Predictions of a model fitted to DFT for possibly hypothetical materials.

Calculations on the AlxGa1−xAs (x = 0.4375)/In0.1875Al0.8125As0.625P0.375 heterojunction on a (001) InAs substrate with ML-HSE06 + SOC (remark: this method failed a lab check) yield a hole barrier from the first layer into the second of 0.32 eV.
Calculations on the In0.375Al0.5625Ga0.0625As/In0.875Al0.125As0.1875P0.8125 heterojunction on a (001) InP substrate with ML-HSE06 + SOC (remark: this method failed a lab check) yield a hole barrier from the first layer into the second of 0.14 eV.
With ML-HSE06 + SOC, we obtain for the Si1−xGex (x = 0.90625)/Si1−xGex (x = 0.28125) heterojunction on a (110) Al0.5Ga0.5P substrate (remark: this method failed a lab check) a hole barrier from the first layer into the second of 0.68 eV.
Calculations on Al0.1875Ga0.8125As0.8125P0.1875/In0.0625Ga0.9375As0.875P0.125 on InP(110) with ML-HSE06 + SOC (remark: this method failed a lab check) yield a hole barrier from the first layer into the second of -0.10 eV.
Calculations on the ZnxMg1−xSe (x = 0.9375)/InAs heterojunction on a (001) InP substrate with ML-HSE06 + SOC (remark: this method failed a lab check) yield a hole barrier from the first layer into the second of -0.92 eV.
With ML-HSE06 + SOC, we obtain for the InAs1−xSbx (x = 0.125)/InP heterojunction on a (001) InAs substrate (remark: this method failed a lab check) a hole barrier from the first layer into the second of 0.41 eV.
Calculations on In0.75Al0.1875Ga0.0625As/InAs0.6875P0.3125 on InP(001) with ML-HSE06 + SOC (remark: this method failed a lab check) yield a hole barrier from the first layer into the second of -0.01 eV.
Calculations on ZnS/AlAs0.6875P0.3125 on GaAs(110) with ML-HSE06 + SOC (remark: this method failed a lab check) yield a hole barrier from the first layer into the second of -0.91 eV.
With ML-HSE06 + SOC, we obtain for the Hg0.375Cd0.625S0.3125Se0.6875/In0.0625Al0.9375P0.125Sb0.875 heterojunction on a (001) ZnTe substrate (remark: this method failed a lab check) a hole barrier from the first layer into the second of -0.88 eV.
Calculations on In0.875Al0.125As0.5625P0.4375/In0.9375Al0.0625P on InP(110) with ML-HSE06 + SOC (remark: this method failed a lab check) yield a hole barrier from the first layer into the second of 0.30 eV.
With ML-HSE06 + SOC, we obtain for the In0.75Ga0.25As0.5625P0.4375/InxAl1−xAs (x = 0.5625) heterojunction on a (110) InP substrate (remark: this method failed a lab check) a hole barrier from the first layer into the second of 0.05 eV.
With ML-HSE06 + SOC, we obtain for the GaAs1−xPx (x = 0.0625)/GaAs1−xPx (x = 0.6875) heterojunction on a (001) In0.4375Ga0.5625P substrate (remark: this method failed a lab check) a hole barrier from the first layer into the second of 0.19 eV.
With ML-HSE06 + SOC, we obtain for the InxAl1−xP (x = 0.125)/AlAs1−xPx (x = 0.4375) heterojunction on a (001) GaAs substrate (remark: this method failed a lab check) a hole barrier from the first layer into the second of -0.16 eV.
With ML-HSE06 + SOC, we obtain for the InxGa1−xAs (x = 0.4375)/In0.625Al0.375As0.125P0.875 heterojunction on a (110) InP substrate (remark: this method failed a lab check) a hole barrier from the first layer into the second of 0.48 eV.
With ML-HSE06 + SOC, we obtain for the GaSb/GaAs1−xSbx (x = 0.875) heterojunction on a (110) GaSb substrate (remark: this method failed a lab check) a hole barrier from the first layer into the second of 0.03 eV.
With ML-HSE06 + SOC, we obtain for the InP/In0.625Ga0.375As0.625P0.375 heterojunction on a (001) GaAs substrate (remark: this method failed a lab check) a hole barrier from the first layer into the second of -0.31 eV.